Machine-learning estimates, not calculations

anatase (TiO2), W incorporated on the Ti sublattice neighboring Cl at an interstitial site (W_Ti–Cl_i); ML-estimated DFT-HSE06; pair binding energy for neutral defects (energy cost of separating the pair) 0.51 eV
A-La2O3, C incorporated on the La sublattice neighboring Re incorporated on the La sublattice (CLa–ReLa); surrogate DFT-HSE06; pair binding energy for C_La′′′ + Re_La^{×} → (C_La–Re_La)′′′ (energy cost of separating the pair) 1.78 eV
cubic CaF2, Sn incorporated on the Ca sublattice neighboring a F vacancy defect (SnCa–VF); ML-predicted DFT-HSE06; pair binding energy for Sn_Ca′′ + v_F^{×} → (Sn_Ca–v_F)′′ (energy cost of separating the pair) 1.86 eV
wurtzite GaN (P63mc), vacancy of N next to interstitial Li; ML-DFT-HSE06; pair binding energy for neutral defects (energy cost of separating the pair) 1.3 eV